Ho on ZnO(000-1) by ML-r²SCAN with HSE06 band edges (remark: this method failed a lab check; 4f levels left out) → n-SBH -0.1 eV
Sc2Sn [Immm] by ML-PBEsol+SOC → resistivity ρ at 300 K 57 μΩ-cm
Pnma GdScO3(110) on P21/c Ba2TiO4(001) by ML-r²SCAN+rVV10 with HSE06 band edges (remark: 4f levels left out) → valence-band offset (GdScO₃ minus Ba₂TiO₄) 0.3 eV
Ga2 Nd4 O9(201̄) surface [C2/m] by ML-r2SCAN → specific surface energy 1.1 J/m^2
Ca4 Ni2 Rh2 Ru3 Zn1 [Cm] by ML-r2SCAN → modulus of elasticity in shear 40 GPa
Al0.125Ga0.875As0.625P0.375/In0.125Ga0.875As on GaAs(110) by ML-HSE06+SOC (remark: this method failed a lab check) → conduction-band offset (In₀.₁₂₅Ga₀.₈₇₅As minus Al₀.₁₂₅Ga₀.₈₇₅As₀.₆₂₅P₀.₃₇₅) -0.3 eV
Al1 Cs3 F6 [R3̄] by ML-r2SCAN → hole effective mass 21 m0
interface of CaSnₓTi₁₋ₓO₃ (x = 0.5) with KₓAg₁₋ₓNbO₃ (x = 0.5), pseudomorphic on SrTiO₃(001) by an ML model of a dielectric-dependent hybrid+SOC (remark: this method failed a lab check) → conduction-band offset (K₀.₅Ag₀.₅NbO₃ minus CaSn₀.₅Ti₀.₅O₃) -1.8 eV
amorphous silicon-arsenic-antimony-tellurium-selenium (17 at.% Si, 22 at.% As, 15 at.% Sb, 38 at.% Te and 8 at.% Se) by an ML model of a learned potential → density (d) 4.8 g/cm^3
Pd1 Rh2 Sc3 Sn3(101̄1) surface [P6̄2m] by ML-r2SCAN → E_vac − EF 3.9 eV
AgInSe2 [I-42d], Sn on In's site, in the growth that favours it most by ML-r²SCAN+rVV10 with HSE06 band edges (remark: further charges may be stable) → defect formation enthalpy with the Fermi energy at midgap 0.2 eV
Au2GaIn [Fm-3m], (210) surface by ML-r2SCAN → E_vac − EF 4.4 eV